Calculated results with some random noise added

Task: estimate the approximate HSE result for a complex of calcium substituting for hafnium and strontium substituting for hafnium in monoclinic hafnium(IV) oxide (space group P2<sub>1</sub>/c, No. 14).
Answer: association energy (> 0 is attractive) for Fermi energy at mid-gap -0.61 eV

Task: estimate the approximate HSE result for a complex of nitrogen substituting for oxygen and an oxygen vacancy defect in θ-aluminum(III) oxide (space group C2/m, No. 12).
Answer: association energy (> 0 is attractive) for Fermi energy at the valence band edge -1.53 eV